crystal; symmetry; theory; remark; result
Sr2(O2)F6; P-1; ML-r²SCAN; -; mh 11 mₑ
junction between PbZrO3 and PbHf0.25Sn0.75O3, strained to BaZr0.75Sn0.25O3 (001); -; an ML model of a dielectric-dependent hybrid + spin-orbit coupling; this method failed a lab check; conduction band offset (second layer relative to the first layer) -0.2 eV